ML-r²SCAN gives K2CaSn2S4 (C2/m) a formation energy of -1.25 eV/atom. ML-r2SCAN+rVV10 gives Li4MgMn3Tl8Cl20 (P1) a mean electron effective mass of 1.74 m_e. ML-HSE predicts that Cd(SiH4N2S)2(SSiN)2 (P-1) has a predicted band gap of 4.30 eV. ML-r2SCAN+rVV10 predicts that the CsInZnTe3(010) surface (Cmcm) has a surface energy of 0.27 J/m2. ML-r2SCAN+rVV10 predicts that the Ba2SiTe2O2(10-1) surface (P21/m) has an ionization energy of 4.20 eV. ML-HSE06, on the structure from r2SCAN gives LaScN2 (P63/mmc) an electronic permittivity in HSE06 of 8.3. ML-r²SCAN predicts that Na8CeO6 (R-3) (remark: without LO-TO splitting) has a highest zone-center phonon frequency of 511 cm-1. ML-r2SCAN+U and PBEsol+U predicts that Yb3Cr2WN9 (Pbca) has a static dielectric constant of 24.1.